{"formula": "CaMg2Ag", "sg": "R3m", "xc": "ML-DFT (r2SCAN)", "ε″ (interband, 0.75 eV)": 44}